According to ML-DFT-HSE06, Cs2S [Fm-3m] has an optical dielectric constant of 3.29.
At the ML-r2SCAN and r2SCAN+rVV10 level, FrLiF<sub>2</sub> [C2/c] shows an optical dielectric constant of 2.30.
According to ML-DFT-r2SCAN, K<sub>6</sub>PbS<sub>4</sub> [P6<sub>3</sub>mc] has an optical dielectric constant of 3.59.
According to ML-r2SCAN and r2SCAN+rVV10, Ge<sub>2</sub>TeSe [Pmc2<sub>1</sub>] has an optical dielectric constant of 29.6.
At the ML-DFT-HSE06 level, GdPb<sub>2</sub>F<sub>7</sub> [Cm] shows an optical dielectric constant of 2.94.
According to ML-DFT-HSE06, Mo<sub>4</sub>O<sub>7</sub> [P-1] has an optical dielectric constant of 9.8.
At the ML-DFT-r2SCAN level, BeSc<sub>2</sub>SiN<sub>4</sub> [I-4] shows an electronic dielectric permittivity ε<sub>el</sub> (r2SCAN meta-GGA) of 5.65.
According to ML-DFT-r2SCAN, RbCaF3 [Pm-3m] has an optical dielectric constant of 2.05.
According to ML-r2SCAN and r2SCAN+rVV10, SrGa4Se7 [Pmn21] has an optical dielectric constant of 6.14.
At the ML-DFT-HSE06 level, Ca2Ni2Sn2S3O3 [C2/c] shows an optical dielectric constant of 7.26.
According to ML-DFT-r2SCAN, RbPTeO5 [Fdd2] has an optical dielectric constant of 3.09.
According to ML-DFT-r2SCAN, Ba<sub>9</sub>Sn<sub>11</sub>O<sub>30</sub> [P1] has an electronic dielectric permittivity ε<sub>el</sub> (r2SCAN meta-GGA) of 4.61.